Predictions of a model fitted to DFT for materials that may not exist:

| Formula | Space group | Case | Method | Remark | Result |
|---|---|---|---|---|---|
| Ba3CeSn2O9 | P63/mmc | - | ML-hybrid DFT (HSE06) | - | predicted band gap 4.09 eV |
| Sr in contact with F-terminated diamond(100) | - | - | ML-DFT (r2SCAN) | - | interface energy -4.03 J/m² |
| junction between GaSb0.0625As0.9375 and GaAs, coherently strained to (001)-oriented Si0.75Ge0.25 | - | - | ML-HSE06 + spin-orbit coupling | this method failed a lab check | electron barrier from the first layer into the second 0.05 eV |
| cubic In2SnS4 | Fd-3m | Sn-on-In antisite defect (Sn_{In}), in the growth that favours it most | ML-r2SCAN with HSE06 band edges | further charges may be stable | formation energy with Fermi level in mid gap 0.16 eV |
| ZrO2/Fe3Zn interface | - | - | ML-DFT (r2SCAN) | a learned potential made the glass; this method failed a lab check | effective work function 4.10 eV |
| rhombohedral KTi2(AsO4)3 | R-3c | - | ML-DFT (r2SCAN) | - | static dielectric constant 16.6 |
| tetragonal Cd14SiTe16 | I-42m | (101) slab | ML-r2SCAN+rVV10 | - | surface energy 0.39 J/m2 |
| amorphous Al56Pb44 oxide | - | - | ML-r2SCAN+rVV10 | a learned potential made the glass | Young's modulus 56 GPa |
| Co(0001) bonded to Ca-terminated CaSnO3(010) | - | - | ML-r2SCAN+rVV10 | this method failed a lab check | work of separation 1.20 J/m² |
| amorphous NbTeSe (atomic ratio Nb:Te:Se = 8:43:49) | - | - | ML-r2SCAN+rVV10 | a learned potential made the glass | formation energy -0.03 eV/atom |
| CoSi2(110)/antimonene monolayer | - | - | ML-r2SCAN+rVV10 | - | unrelaxed work of separation 1.36 J/m² |
| orthorhombic RbTaNb2O4 | Pmma | (111) slab | ML-DFT (r2SCAN) | - | work function 2.75 eV |